ML estimates for materials that may not exist (not calculations).

crystal; theory; electron barrier [eV]
Fe(110)/orthorhombic perovskite-type YAlO3(100); ML-r2SCAN+rVV10 with HSE06 band edges; 3.0
Ru(0001)/lithium metasilicate-type Li2SiO3(100); ML-r2SCAN+rVV10 with HSE06 band edges; 3.3